Q: What does ML-HSE06 + spin-orbit coupling give for InGaAs (31.25% In)/Al$_{0.9375}$Ga$_{0.0625}$As$_{0.5}$Sb$_{0.5}$ (substrate: InP(001)) (remark: this method failed a lab check)?
A: The conduction band offset E$_c$(Al$_{0.9375}$Ga$_{0.0625}$As$_{0.5}$Sb$_{0.5}$) − E$_c$(In$_{0.3125}$Ga$_{0.6875}$As) is 0.9 eV.

Task: estimate the ML-r2SCAN, quasi-harmonic to first order result for Co$_3$Y$_7$ [P2$_1$, No. 4].
Answer: direction-averaged linear expansion coefficient α$_L$(300 K) computed with the r2SCAN functional 11 ppm/K